# Output of a DFT surrogate for possibly hypothetical materials

When BaGaIn<sub>2</sub>Sn [#156] is calculated with ML-r2SCAN meta-GGA, the reflectivity at 550 nm is 60.9 %.
We ran ML-r2SCAN meta-GGA on GaIrRhY<sub>2</sub> [#44] and found that its reflectivity at 550 nm is 43.3 %.
When MgP<sub>2</sub>Pt<sub>5</sub> [#71] is calculated with ML-r2SCAN meta-GGA, the reflectivity at 550 nm is 49.4 %.
When Cd2IrS6 [Fmmm] is calculated with ML-r2SCAN+rVV10, the reflectivity at 550 nm is 25.6 %.
We ran ML-r2SCAN meta-GGA on BaIr4In6 [I-42m] and found that its reflectivity at 550 nm is 43.9 %.
We ran ML-r2SCAN+rVV10 on As<sub>3</sub>Au<sub>5</sub>Fe<sub>2</sub> [#69] and found that its reflectivity at 550 nm is 59.4 %.
When Pd<sub>3</sub>Si<sub>2</sub> [#63] is calculated with ML-r2SCAN meta-GGA, the reflectivity at 550 nm is 50.6 %.
We ran ML-r2SCAN meta-GGA on Au8Ti3 [C2/m] and found that its reflectivity at 550 nm is 49.7 %.
We ran ML-r2SCAN meta-GGA on Al<sub>2</sub>Hf<sub>2</sub>IrRh [#26] and found that its reflectivity at 550 nm is 49.6 %.
We ran ML-r2SCAN meta-GGA on Sr2Ca4In3Ag6 [I4mm] and found that its reflectivity at 550 nm is 64.2 %.
We ran ML-r2SCAN meta-GGA on In<sub>5</sub>MgNiP<sub>8</sub>Sc<sub>2</sub> [#160] and found that its reflectivity at 550 nm is 34.7 %.
We ran ML-r2SCAN meta-GGA on Mg3AlMo4N8 [P63/mmc] and found that its reflectivity at 550 nm is 35.0 %.